crystalline WZrC₂ deposited on amorphous hafnium oxide
functional: ML-DFT (r2SCAN)
remark: a learned potential made the glass; this method failed a lab check
effective work function of the metal on the dielectric: 4.00 eV

CoMg deposited on amorphous zirconia, with 2 interfacial O atoms per nm²
functional: ML-DFT (r2SCAN)
remark: a learned potential made the glass; this method failed a lab check
effective work function of the metal on the dielectric: 3.56 eV

crystalline Os3Ru on amorphous Al2O3 with 4.5 O/nm² between them
functional: ML-DFT (r2SCAN)
remark: a learned potential made the glass; this method failed a lab check
effective work function of the metal on the dielectric: 5.54 eV

WPt deposited on amorphous hafnium oxide
functional: ML-DFT (r2SCAN)
remark: a learned potential made the glass; this method failed a lab check
effective work function of the metal on the dielectric: 4.40 eV

NiW on amorphous ZrO2
functional: ML-DFT (r2SCAN)
remark: a learned potential made the glass; this method failed a lab check
effective work function of the metal on the dielectric: 4.20 eV

Sc3Ga on amorphous HfO2
functional: ML-DFT (r2SCAN)
remark: a learned potential made the glass; this method failed a lab check
effective work function of the metal on the dielectric: 3.34 eV

largely disordered TiZr on amorphous Al2O3 with 7 O/nm² between them
functional: ML-DFT (r2SCAN)
remark: a learned potential made the glass; this method failed a lab check
effective work function of the metal on the dielectric: 3.43 eV

Lu3W on amorphous Al2O3
functional: ML-DFT (r2SCAN)
remark: a learned potential made the glass; this method failed a lab check
effective work function of the metal on the dielectric: 3.39 eV

ScPd deposited on amorphous hafnium oxide
functional: ML-DFT (r2SCAN)
remark: a learned potential made the glass; this method failed a lab check
effective work function of the metal on the dielectric: 3.48 eV

La₃Zn deposited on amorphous silica
functional: ML-DFT (r2SCAN)
remark: a learned potential made the glass; this method failed a lab check
effective work function of the metal on the dielectric: 3.16 eV

Al3Ca on amorphous Al2O3
functional: ML-DFT (r2SCAN)
remark: a learned potential made the glass; this method failed a lab check
effective work function of the metal on the dielectric: 3.38 eV

Fe3Ag on amorphous HfSiO4
functional: ML-DFT (r2SCAN)
remark: a learned potential made the glass; this method failed a lab check
effective work function of the metal on the dielectric: 4.18 eV

Zr3Y on amorphous Al2O3
functional: ML-DFT (r2SCAN)
remark: a learned potential made the glass; this method failed a lab check
effective work function of the metal on the dielectric: 3.51 eV

crystalline TaTc deposited on amorphous zirconia, with 4.5 interfacial O atoms per nm²
functional: ML-DFT (r2SCAN)
remark: a learned potential made the glass; this method failed a lab check
effective work function of the metal on the dielectric: 4.00 eV

CaHf on amorphous HfO2 with 2 O/nm² between them
functional: ML-DFT (r2SCAN)
remark: a learned potential made the glass; this method failed a lab check
effective work function of the metal on the dielectric: 3.30 eV

crystalline Mo₃Ti deposited on amorphous hafnium oxide, with 2 interfacial O atoms per nm²
functional: ML-DFT (r2SCAN)
remark: a learned potential made the glass; this method failed a lab check
effective work function of the metal on the dielectric: 3.96 eV

largely disordered NbY on amorphous HfO2 with 7 O/nm² between them
functional: ML-DFT (r2SCAN)
remark: a learned potential made the glass; this method failed a lab check
effective work function of the metal on the dielectric: 3.35 eV

crystalline V₃Ir deposited on amorphous zirconia
functional: ML-DFT (r2SCAN)
remark: a learned potential made the glass; this method failed a lab check
effective work function of the metal on the dielectric: 3.95 eV

crystalline RhW deposited on amorphous hafnium oxide
functional: ML-DFT (r2SCAN)
remark: a learned potential made the glass; this method failed a lab check
effective work function of the metal on the dielectric: 4.34 eV

crystalline Mo₃Ir deposited on amorphous hafnium oxide
functional: ML-DFT (r2SCAN)
remark: a learned potential made the glass; this method failed a lab check
effective work function of the metal on the dielectric: 4.14 eV

largely disordered SrTa deposited on amorphous zirconia, with 2 interfacial O atoms per nm²
functional: ML-DFT (r2SCAN)
remark: a learned potential made the glass; this method failed a lab check
effective work function of the metal on the dielectric: 3.45 eV

crystalline WAlC₂ deposited on amorphous hafnium silicate, with 7 interfacial O atoms per nm²
functional: ML-DFT (r2SCAN)
remark: a learned potential made the glass; this method failed a lab check
effective work function of the metal on the dielectric: 4.38 eV

IrY deposited on amorphous alumina
functional: ML-DFT (r2SCAN)
remark: a learned potential made the glass; this method failed a lab check
effective work function of the metal on the dielectric: 3.47 eV

crystalline WTiN₂ deposited on amorphous zirconia
functional: ML-DFT (r2SCAN)
remark: a learned potential made the glass; this method failed a lab check
effective work function of the metal on the dielectric: 3.73 eV

crystalline Cu3Ta on amorphous HfO2
functional: ML-DFT (r2SCAN)
remark: a learned potential made the glass; this method failed a lab check
effective work function of the metal on the dielectric: 3.94 eV

crystalline CdRu on amorphous HfO2
functional: ML-DFT (r2SCAN)
remark: a learned potential made the glass; this method failed a lab check
effective work function of the metal on the dielectric: 4.27 eV

largely disordered Hf3Pt on amorphous ZrO2 with 2 O/nm² between them
functional: ML-DFT (r2SCAN)
remark: a learned potential made the glass; this method failed a lab check
effective work function of the metal on the dielectric: 3.59 eV

largely disordered NiTl deposited on amorphous hafnium oxide, with 7 interfacial O atoms per nm²
functional: ML-DFT (r2SCAN)
remark: a learned potential made the glass; this method failed a lab check
effective work function of the metal on the dielectric: 5.05 eV

crystalline W₃AlN₄ deposited on amorphous hafnium oxide, with 7 interfacial O atoms per nm²
functional: ML-DFT (r2SCAN)
remark: a learned potential made the glass; this method failed a lab check
effective work function of the metal on the dielectric: 4.76 eV

MoV on amorphous Al2O3
functional: ML-DFT (r2SCAN)
remark: a learned potential made the glass; this method failed a lab check
effective work function of the metal on the dielectric: 3.94 eV

crystalline MoWC₂ deposited on amorphous alumina
functional: ML-DFT (r2SCAN)
remark: a learned potential made the glass; this method failed a lab check
effective work function of the metal on the dielectric: 4.19 eV

BaBe deposited on amorphous zirconia, with 4.5 interfacial O atoms per nm²
functional: ML-DFT (r2SCAN)
remark: a learned potential made the glass; this method failed a lab check
effective work function of the metal on the dielectric: 3.44 eV